{"formula": "Zn8Se7S", "sg": "F-43m", "case": "N on S's site", "xc": "ML-HSE06", "remark": "further charges may be stable", "charge-state transition level (0/-) referenced to the VBM [eV]": 0.1}
{"formula": "4H-SiC covered by amorphous Lu0.6Si0.4O1.7", "xc": "ML-r2SCAN with hybrid band edges", "remark": "a learned potential made the glass; this method failed a lab check", "CBO (Lu0.6Si0.4O1.7 relative to 4H-SiC) [eV]": 1.3}
{"formula": "amorphous ZrO2 with a largely disordered YLu overlayer, with 2 interfacial O atoms per nm²", "xc": "ML-r²SCAN", "remark": "a learned potential made the glass; this method failed a lab check", "Φm,eff [eV]": 3.5}
{"formula": "La4RhGe", "sg": "Pmmn", "xc": "ML-r²SCAN", "estimated Eg [eV]": 0.0}
{"formula": "Mg4Sc7AlTe16", "sg": "P-1", "case": "interchange of one Sc atom and one Mg atom, charge: 0", "xc": "ML-r²SCAN", "site-exchange energy for two neighboring atoms [eV]": 0.4}
{"formula": "amorphous ZrO2 with a largely disordered CaNb overlayer", "xc": "ML-r²SCAN", "remark": "a learned potential made the glass; this method failed a lab check", "Φm,eff [eV]": 3.5}
{"formula": "Sr5Ga2", "sg": "Ibam", "xc": "ML-r²SCAN", "ΔEf [eV per atom]": -0.3}
{"formula": "C11H13ClNb2O2", "sg": "P21", "xc": "ML-r2SCAN+rVV10", "effective mass of electrons [m0]": 12}
{"formula": "YBr3", "sg": "R-3", "case": "T/K = 300", "xc": "ML-r2SCAN+rVV10", "isotopically pure κph [W m⁻¹ K⁻¹]": 0.9}
{"formula": "Bi", "sg": "R-3m", "case": "dilute V solute", "xc": "ML-r2SCAN+rVV10", "E_sol relative to the pure solute element [eV]": 1.7}
{"formula": "ErTl3TeBr12", "sg": "P4_2/mmc", "xc": "ML-r2SCAN+rVV10", "effective mass of electrons [m0]": 1.3}
{"formula": "YMg8Sn3", "sg": "C2/m", "xc": "ML-r²SCAN", "estimated Eg [eV]": 0.0}